A fitted model's guesses for possibly hypothetical materials (not first-principles results):

ML-HSE06 on a learned potential's paths gives O vacancy hopping in calcium manganese oxide CaMn₂O₄ [Fddd] (ion charge: -2, path: the easiest) a migration barrier of 0.73 eV. ML-PBE0 predicts that the rubidium actinium zinc fluoride RbAcZnF₆ [Pnma] has an electronic permittivity of 2.17. ML-r²SCAN+U and HSE06 gives the aluminum iron molybdenum oxide Al₅FeMo₃O₁₈ [P-1] an electronic permittivity of 3.59. ML-DFT-r2SCAN gives Ta28V3Ir [Pmma] a formation energy of -0.05 eV/atom. ML-DFT-r2SCAN predicts that the (110) surface plane of rubidium lithium lead oxide RbLiPbO₃ [C2/c] has an ionization energy of 4.45 eV. ML-DFT-HSE06 gives the barium gallium silicide BaGa₂Si₂ [I4/mmm] a predicted band gap of 0.00 eV. ML-DFT-r2SCAN gives (MoO₂)₈Ag(PF₆)₇F₆ [Cmmm] an electronic permittivity by r2SCAN of 2.29. ML-DFT-r2SCAN predicts that ordered Hf₀.₅Zr₀.₅Ni [Pmma] has a bulk modulus of 149 GPa.